# ML estimates for real and hypothetical materials

ML-r2SCAN with HSE06 band edges predicts that the Si vacancy (V(Si)) in Cu2SiSe3 (No. 36) (at the chemical potential limit most favorable to the defect) (remark: further charges may be stable) has a formation energy for EF in the middle of the band gap of 1.74 eV.